Calculated results with some random noise added

Compound	Symmetry	System	Theory	Result
Si3N4	-	interstitial Hf atoms [+2], β-phase, unpaired electrons: 2	approximate r2SCAN	migration energy (along [0 0 1]) 0.19 eV
Si	-	vacancy-assisted B on Si sites (with V_Si) in charge state 0, diamond-cubic, unpaired electrons: 1	approximate r2SCAN	migration barrier (in all three dimensions) 2.63 eV
germanium	-	S in interstitial configuration with charge 0	approximate r2SCAN	kinetic barrier to long-range diffusion (in all three dimensions) 1.54 eV
bulk 2H-MoS2	-	mobile interstitial Cu, q = +1	approximate r2SCAN	energy barrier for diffusion (excluding formation) (within the (0 0 1) plane) 0.61 eV
ZnTe	F-43m	Mg substituting Zn and migrating via a Zn vacancy in charge state -2, zinc-blende	approximate HSE06	diffusion barrier (in all three dimensions) 1.42 eV
zinc-blende GaAs	-	Li_int carrying total charge +1	approximate HSE06	migration barrier (in all three dimensions) 0.18 eV
BN	-	Zn interstitial [+2], zinc-blende	approximate r2SCAN	long-range migration barrier (in all three dimensions) 1.52 eV
Al2O3	C2/m	Fe migration by the vacancy mechanism, θ-phase, on Al's site, paired with a vacancy of Al, charge -3, unpaired electrons: 5	approximate r2SCAN	diffusion barrier (along [0 1 0]) 2.71 eV
bcc Ta	-	O atom at an interstitial site	approximate r2SCAN	hopping barrier for long-range diffusion (in all three dimensions) 0.76 eV
rock-salt ZrN	-	P_N + V_N complex	approximate r2SCAN	long-range migration barrier (in all three dimensions) 3.7 eV
TaN	-	S substituting N and migrating via a N vacancy, WC-type	approximate r2SCAN	migration barrier (within the (0 0 1) plane) 4.82 eV
ZrSiO4	-	interstitially diffusing He, q = 0, zircon-type	approximate r2SCAN	rate-limiting migration barrier (along [0 0 1]) 0.27 eV